# Values estimated by a neural network (not simulated directly)

* Li₂ZnGeS₄ (010) (space group #7): ML-DFT-r2SCAN ionization energy 6.43 eV
* SrFeLa₂Ga₂O₈ (100) (space group #1): ML-DFT-r2SCAN ionization energy 3.52 eV
* NaVS₂F₂ (10-2) (space group #11): ML-r2SCAN+rVV10 ionization energy 6.02 eV
* NaBiW2O8 (space group Pm), (010) surface: ML-DFT-r2SCAN ionization energy 7.34 eV
* BiAlGeO5 (space group C2/c), (310) surface: ML-DFT-r2SCAN ionization energy 6.63 eV
* TeSe₃ (11-20) (space group #167): ML-DFT-r2SCAN ionization energy 5.26 eV
* ScNbO₃ (0001) (space group #187): ML-DFT-r2SCAN ionization energy 3.75 eV
* La₂Ga₂Hf₃O₁₀ (100) (space group #64): ML-DFT-r2SCAN ionization energy 4.92 eV